# Predictions of a model fitted to DFT for possibly hypothetical materials (not first-principles results)

amorphous Ge–Si–Se (26 at.% Ge, 22 at.% Si and 52 at.% Se) by ML-r²SCAN+D3 (remark: a learned potential made the glass) -> predicted bandgap energy with band tails omitted 1.69 eV